Estimates, from a fitted model

For each compound: ML-estimated Debye temperature [K]; ML-estimated Young's modulus [gigapascals]; ML-estimated bulk modulus B [gigapascals]; ML-estimated heat conductivity [W/(cm K)]
cubic FeMn₂Si (F4̄3m) 497 230 167 0.077
Mn₃Rb₈N₂₂ 214 28 22.2 0.0176
CaPd₃Bi₀.₁P₀.₉ 225 110 115 0.142
I-43d Al3S4 439 90 73 0.0374
Cu₄NdP₁₂ 451 140 92 0.0312
Hg3IrH6 156 35 36.2 0.0181
Cu₂SbGe₂ 282 100 81 0.354
TlTa₃ 197 150 171 0.111
MnPTe₃ 161 37 28.4 0.0339
Ru₄SrP₁₂ 565 240 171 0.074
Mg₁₂Pt₄Ba 250 65 60 0.269
SnYbO 237 90 72 0.093
MgLi₇Br₉ 234 34 23.6 0.0087
Cu3IrB 292 170 185 0.213
monoclinic Ga₂Rb₈O₇ (P2₁/c) 214 34 36.7 0.0116
cubic PbCu₂Gd (Fm3̄m) 209 80 79 0.223
Pd₂CaN₂ 368 160 141 0.128
MnH₄Fe₄N₆ 488 130 108 0.100
RhLaGe 231 77 96 0.0487
TbZrSi₆Ru₆ 430 260 201 0.110
cubic Pd₃La₅B₂ (I2₁3) 194 65 69 0.0353
RhPt₂Yb 242 190 192 0.355
V₀.₉₆Ru₀.₀₄O₂ 588 190 187 0.0344
K3V2Er0.2Tm0.8O8 340 66 48.9 0.0202